Estimates from a network trained on simulations for materials that may not exist (not simulated directly).

At the ML-PBEsol + SOC level, Co3 Hg1 [P-6] shows a room-temperature resistivity of 9.6 micro-ohm cm. According to ML-r²SCAN, Ir1 O7 V2 [Pnma] has a plasma energy of 0.87 eV. According to ML-HSE06, non-crystalline aluminum silicon tantalum titanium oxide (Al0.52Si0.21Ta0.21Ti0.06O1.845) (remark: a learned potential made the glass) has a predicted Eg including tail states of 4.70 eV. At the ML-r2SCAN+rVV10 level, Ba1 Ce1 Cs2 Te4 [Imma] shows a CBM effective mass of 26.4 m0. According to ML-r2SCAN+rVV10, a TcP3(100)/cubic HfO2(111) stack (remark: this method failed a lab check) has a separation work of 0.92 J m-2. At the ML-r2SCAN+rVV10 level, C20H22N8Pt [P-1] shows a CBM effective mass of 5.2 m0. At the ML-r²SCAN level, the (010) facet of C5 Ni3 Sr4 [C2/m] shows a work function of 2.79 eV. According to ML-HSE06 + SOC, InAs/InAsSb (Sb content 18.75%) on a (001) AlSb substrate (remark: this method failed a lab check) has an Ec(second layer) - Ec(first layer) of 0.04 eV.